Values estimated by a neural network for known or invented materials (not calculations):

Task: estimate the ML-r²SCAN with HSE06's shift result for melt-quenched amorphous Hf0.51Ta0.36Ti0.13O2.18 (remark: a learned potential made the glass; this method failed a lab check).
Answer: estimated Tauc band gap 4.5 eV

Task: estimate the ML-r2SCAN result for SrBa2Si6O12N2 (space group P21/c, monoclinic).
Answer: estimated band gap Eg 5.1 eV

Q: What does ML-r²SCAN+rVV10 give for BL AlTe2 (remark: this method failed a lab check)?
A: The W_sep is 0.28 J m-2.

Q: What does ML-r2SCAN give for the Si(110)/WB interface?
A: The interfacial energy per unit area (γ_int) is 1.5 J m-2.

Q: What does ML-r²SCAN+rVV10 give for O2InF6 (space group P-1, triclinic)?
A: The incompressibility is 22 GPa.

Q: What does ML-r²SCAN+rVV10 give for the 1L GeS/TiTe2 interface?
A: The work of separation without relaxation is 0.3 J m-2.

Task: estimate the ML-r2SCAN result for CuFeO2 (space group Pna21) (remark: without LO-TO splitting).
Answer: highest phonon wavenumber at q = 0 (without LO–TO splitting) 667 cm⁻¹

Task: estimate the ML-r2SCAN result for melt-quenched amorphous Al0.38In0.3Mg0.23K0.09O1.295 (remark: a learned potential made the glass).
Answer: total dielectric constant (electronic + ionic) 11